ML-r2SCAN+U gives Ca3CrO6 (R-3) (at 300 K) a lattice thermal conductivity in 100 nm grains of 4.1 W/(m K).

ML-r2SCAN+rVV10 predicts that MgSbGaSe4 (I-4, No. 82) (evaluated at temperature T = 300 K) has a lattice thermal conductivity in 100 nm grains of 1.0 W/(m K).